Estimated by a model fitted to DFT

Zr3Te (100) [I-4]/YSe (100) [Fm-3m] | surrogate r2SCAN+rVV10 | work of separation 1.7 J/m²
R32 Ni3S2(01-12) on P21/m ZrTe3(001) | surrogate r2SCAN+rVV10 | work of separation 1.2 J/m²
InTe (111) [Fm-3m]/ZrN (100) [Fm-3m] | surrogate r2SCAN+rVV10 | work of separation 1.3 J/m²
P21/m Nb2Se3(10-1) on Pnma CoB(110) | surrogate r2SCAN+rVV10 | work of separation 1.6 J/m²
NiB (111) [Cmcm]/Bi2O2Te (101) [I4/mmm] | surrogate r2SCAN+rVV10 (remark: this method failed a lab check: work of separation) | work of separation 1 J/m²
Co2AlSi2 (11-20) [P-3m1]/Ga2O3 (100) [C2/m] | surrogate r2SCAN+rVV10 (remark: this method failed a lab check: work of separation) | work of separation 0.6 J/m²
Cu (100) [Fm-3m]/Cs2ZrCl6 (111) [Fm-3m] | surrogate r2SCAN+rVV10 (remark: this method failed a lab check: work of separation) | work of separation 0.3 J/m²
Cu (001) on top of SiC (10−10) (4H type) | surrogate r2SCAN+rVV10 (remark: this method failed its lab check) | work of separation 2.9 J/m²